CoAgTe2 in R-3m, no. 166 / ML-DFT-HSE06 / predicted VBM–CBM gap: 0.00 eV
Sr3P2O2S6 in P-3m1, no. 164 / ML-DFT-r2SCAN / elastic shear modulus: 13.3 GPa
Ho4C2As in Cmcm, no. 63 / ML-DFT-r2SCAN / formation energy from the elements: -0.87 eV atom⁻¹
LaAg4Si2 in Cmmm, no. 65, (041) face / ML-DFT-r2SCAN / E_surf: 1.07 J m⁻²
Fe3Ga2(PO4)4 in P-1, no. 2, (1-11) face, from the bulk band edges / ML-r2SCAN+rVV10 / IP: 5.73 eV
Pb3Bi/a-HfO2 interface / ML-DFT-r2SCAN (remark: a learned potential made the glass) / unrelaxed work of adhesion: 0.25 J m⁻²
amorphous Si69Te31 / ML-r2SCAN+rVV10 (remark: a learned potential made the glass) / Young's modulus (Y): 49.2 GPa
BaNiAs2 in Fmm2, no. 42 / ML-DFT-r2SCAN / ωp: 3.03 eV
RbDyO2 in R-3m, no. 166, barium at the rubidium position, under the most favorable growth conditions for the defect / ML-r2SCAN with HSE06 band edges (remark: further charges may be stable) / formation energy for EF in the middle of the band gap: -0.30 eV
La2MoO5 in P-421m / ML-r2SCAN+U / formation energy from the elements: -3.14 eV atom⁻¹
Ni8SiF6 in C2/c, (010) surface / ML-DFT-r2SCAN / E_surf: 0.15 J m⁻²
Ge/In0.875Ga0.125As0.1875P0.8125 interface on a (110) InP substrate / ML-HSE06 + spin-orbit coupling (remark: this method failed a lab check) / barrier height for holes going from Ge to In0.875Ga0.125As0.1875P0.8125: 0.95 eV
amorphous SiO2/HfO2 with a mixed-oxide dipole layer (75% Rb, 25% Ta) / ML-DFT-r2SCAN (remark: a learned potential made the glass; this method failed a lab check; the HfO2 is largely crystalline) / gate threshold voltage shift: -1.589 V
Ccce AuSn4(010) on P4/nmm ThOSe(001), fit 2 / ML-r2SCAN+rVV10 (remark: this method failed a lab check) / W_sep: 0.43 J m⁻²
amorphous SiO2/HfO2 with an oxide layer of 75% Ho and 25% Ba / ML-DFT-r2SCAN (remark: a learned potential made the glass; this method failed a lab check; the HfO2 is largely crystalline) / gate threshold voltage shift: -0.663 V
Cu, single aluminum impurity atom / ML-DFT-r2SCAN / impurity solution energy relative to its pure element: -0.76 eV
GeLaThO4 in Aem2 / ML-DFT-HSE06 / predicted VBM–CBM gap: 1.20 eV
GaNbO4 in I-4, no. 82 / ML-DFT-r2SCAN / high-frequency dielectric constant: 2.51
La(OH)3 in P2_12_12_1, no. 19 / ML-DFT-r2SCAN / high-frequency dielectric constant: 3.19
a-Zr0.6Ti0.4O1.71N0.19–4H-SiC interface / ML-r2SCAN with hybrid band edges (remark: a learned potential made the glass; this method failed a lab check) / barrier height for electrons going from 4H-SiC to Zr0.6Ti0.4O1.71N0.19: -0.36 eV
NbMoSn2Sb2 in Pmma, (001) surface / ML-RPBE / RPBE adsorption energy of CH3: 0.86 eV
TiSnTeO6 in P-31c, no. 163, (10-10) face, from the bulk band edges / ML-DFT-HSE06 / IP: 5.95 eV
melt-quenched amorphous Ti3As / ML-r2SCAN+rVV10 (remark: a learned potential made the glass) / Young's modulus (Y): 126 GPa
tetragonal MoO2(001) on a ZnSb(010) substrate / ML-r2SCAN+rVV10 with HSE06 band edges (remark: this method failed a lab check) / Schottky barrier to the conduction band: 0.54 eV